{"compound": "rhombohedral InMn2O12Sr3Ti2", "space_group": "R-3m", "method": "ML-r²SCAN+U", "mean sound velocity v_m [km/s]": 4.91}
{"compound": "rhombohedral AlGe3S21Y9", "space_group": "R3", "method": "ML-r2SCAN meta-GGA", "magnitude of d_h [pC/N]": 11.24}
{"compound": "monoclinic AlHfRu3Ti8Zr3", "space_group": "C2/m", "method": "ML-r2SCAN meta-GGA", "L* (CIELAB colour)": 79.5}
{"compound": "B2 TbMg(110)/pyrite-type PdAs2(100)", "method": "ML-r²SCAN+rVV10", "ΔΦ (TbMg relative to PdAs2) [eV]": -1.35}